{"formula": "GaN(000-1)–ZrSi interface", "xc": "ML-r²SCAN with HSE06 band edges", "remark": "this method failed a lab check", "electron barrier height [eV]": 0.42}
{"formula": "LaZn5 on N-terminated diamond(001)", "xc": "ML-r²SCAN with HSE06 band edges", "remark": "this method failed a lab check", "electron barrier height [eV]": 3.37}
{"formula": "ErSi on InGaP2(110)", "xc": "ML-r²SCAN with HSE06 band edges", "remark": "this method failed a lab check; 4f levels left out", "electron barrier height [eV]": 0.71}
{"formula": "Sc5Si3 on O-terminated diamond(001)", "xc": "ML-r²SCAN with HSE06 band edges", "remark": "this method failed a lab check", "electron barrier height [eV]": 3.24}
{"formula": "H-terminated diamond(110)–Ni5Ga3 interface", "xc": "ML-r²SCAN with HSE06 band edges", "remark": "this method failed a lab check", "electron barrier height [eV]": 4.91}
{"formula": "TiB on Si(110), with segregated Ga", "xc": "ML-r²SCAN with HSE06 band edges", "remark": "this method failed a lab check", "electron barrier height [eV]": 0.46}
{"formula": "Ge(001)–YAu interface", "xc": "ML-r²SCAN with HSE06 band edges", "remark": "this method failed a lab check", "electron barrier height [eV]": 0.22}
{"formula": "Ge(111)–Mo8P5 interface", "xc": "ML-r²SCAN with HSE06 band edges", "remark": "this method failed a lab check", "electron barrier height [eV]": 0.66}
{"formula": "CaPb3 on InGaAs2(001)", "xc": "ML-r²SCAN with HSE06 band edges", "remark": "this method failed a lab check", "electron barrier height [eV]": -0.33}
{"formula": "AlN(0001)–PdTe interface", "xc": "ML-r²SCAN with HSE06 band edges", "remark": "this method failed a lab check", "electron barrier height [eV]": 2.19}
{"formula": "TiRh3 on 4H-SiC(0001)", "xc": "ML-r²SCAN with HSE06 band edges", "remark": "this method failed a lab check", "electron barrier height [eV]": 1.55}
{"formula": "AlGaSb2(001)–Au2Ga interface", "xc": "ML-r²SCAN with HSE06 band edges", "remark": "this method failed a lab check", "electron barrier height [eV]": 0.57}
{"formula": "4H-SiC(000-1)–ZrNi interface", "xc": "ML-r²SCAN with HSE06 band edges", "remark": "this method failed a lab check", "electron barrier height [eV]": 1.66}
{"formula": "ZnO(000-1)–RhGe interface", "xc": "ML-r²SCAN with HSE06 band edges", "remark": "this method failed a lab check", "electron barrier height [eV]": 0.06}
{"formula": "Si(110)–TaV2 interface", "xc": "ML-r²SCAN with HSE06 band edges", "remark": "this method failed a lab check", "electron barrier height [eV]": 0.44}
{"formula": "4H-SiC(0001)–LaPd5 interface", "xc": "ML-r²SCAN with HSE06 band edges", "remark": "this method failed a lab check", "electron barrier height [eV]": 1.44}
{"formula": "AlGaN2(10-10)–Sn interface", "xc": "ML-r²SCAN with HSE06 band edges", "remark": "this method failed a lab check", "electron barrier height [eV]": 1.76}
{"formula": "β-Ga2O3(001)–Hf2Pd interface", "xc": "ML-r²SCAN with HSE06 band edges", "remark": "this method failed a lab check", "electron barrier height [eV]": -0.08}
{"formula": "c-BN(110)–Er interface", "xc": "ML-r²SCAN with HSE06 band edges", "remark": "this method failed a lab check; 4f levels left out", "electron barrier height [eV]": 3.11}
{"formula": "O-terminated diamond(110)–Cu3Se2 interface", "xc": "ML-r²SCAN with HSE06 band edges", "remark": "this method failed a lab check", "electron barrier height [eV]": 3.06}
{"formula": "InGaP2(001)–TaPd2 interface", "xc": "ML-r²SCAN with HSE06 band edges", "remark": "this method failed a lab check", "electron barrier height [eV]": 0.82}
{"formula": "c-BN(110)–Sc5Sn3 interface", "xc": "ML-r²SCAN with HSE06 band edges", "remark": "this method failed a lab check", "electron barrier height [eV]": 2.93}
{"formula": "GaAs(001)–Ta5B6 interface", "xc": "ML-r²SCAN with HSE06 band edges", "remark": "this method failed a lab check", "electron barrier height [eV]": 0.66}
{"formula": "Pd5In3 on AlGaN2(10-10)", "xc": "ML-r²SCAN with HSE06 band edges", "remark": "this method failed a lab check", "electron barrier height [eV]": 2.28}
{"formula": "ZnO(000-1)–C49-TiSi2 interface", "xc": "ML-r²SCAN with HSE06 band edges", "remark": "this method failed a lab check", "electron barrier height [eV]": 0.31}
{"formula": "ZnO(10-10)–CoSi2 interface", "xc": "ML-r²SCAN with HSE06 band edges", "remark": "this method failed a lab check", "electron barrier height [eV]": -0.15}
{"formula": "AlN(10-10)–Ca2In interface", "xc": "ML-r²SCAN with HSE06 band edges", "remark": "this method failed a lab check", "electron barrier height [eV]": 2.60}
{"formula": "InAlP2(001)–YIn3 interface", "xc": "ML-r²SCAN with HSE06 band edges", "remark": "this method failed a lab check", "electron barrier height [eV]": 0.79}
{"formula": "AlN(0001)–ZrSi2 interface", "xc": "ML-r²SCAN with HSE06 band edges", "remark": "this method failed a lab check", "electron barrier height [eV]": 2.48}
{"formula": "Y5Ge3 on β-Ga2O3(100)", "xc": "ML-r²SCAN with HSE06 band edges", "remark": "this method failed a lab check", "electron barrier height [eV]": 0.06}
{"formula": "TiPt3 on Ge(111)", "xc": "ML-r²SCAN with HSE06 band edges", "remark": "this method failed a lab check", "electron barrier height [eV]": 0.68}
{"formula": "GaP(001)–Pd5B2 interface", "xc": "ML-r²SCAN with HSE06 band edges", "remark": "this method failed a lab check", "electron barrier height [eV]": 1.29}